In place of calculations or measurements, all entries below give a machine-learned model's estimate of what the named method would yield. Some random noise has been added.

For Ca at a site normally held by Ga immediately neighbouring Re substituting for Ga in β-Ga2O3 (remark: all defects neutral), the binding energy expected from ML-estimated HSE06 is 1.7 eV.
The ML-estimated HSE06 result for the defect-pair binding energy of one W atom in an interstitial position captured by an empty Te lattice site in ZnTe (remark: all defects neutral) is 1.62 eV.
Modelling the 1NN complex of Y on the In sublattice with the Bi-on-P substitution in zinc-blende InP with ML-estimated HSE06, one finds that the defect binding energy (pair and separate parts all uncharged, positive means bound) is 0.1 eV.
When the nearest-neighbour configuration of one Au atom in place of a host Sn atom and P at a site normally held by Sn in SnO (P4/nmm) is treated with ML-estimated HSE06, the neutral-pair binding energy is 1.1 eV.
